All results below come from a machine-learned surrogate that estimates what the named method would give; none is a calculation or measurement. Some random noise has been added.

Density functional theory with ML-DFT (r2SCAN) puts the segregation energy per dopant atom for the Nb_i defect at the Si(110) face beneath a layer of Yb (remark: an idealized interface) at -1.6 eV.
For the segregation energy (minimum dopant energy over interface sites minus its energy within the semiconductor) of the F interstitial placed at the ScNi-on-Si(100) interface (remark: an idealized interface), ML-DFT (r2SCAN) yields -2.00 eV.
For the Er$_{3}$Si$_{5}$/Ge(110) heterointerface hosting a single Co interstitial (remark: an idealized interface), the segregation energy (minimum dopant energy over interface sites minus its energy within the semiconductor) at the ML-DFT (r2SCAN) level of theory is -2.4 eV.
Property: segregation energy (energy change on moving the dopant from inside the semiconductor to its most stable interface site); system: NiP$_{3}$ on Si(110) with one Pt atom in an interstitial position at the interface (remark: an idealized interface); ML-DFT (r2SCAN) value: -1.42 eV.
Result for one O atom in an interstitial position at the junction of Er$_{3}$Si$_{5}$ and Si(110) (remark: an idealized interface), ML-DFT (r2SCAN) level, segregation energy (negative when the best interface site is more stable than a site inside the semiconductor): -0.93 eV.
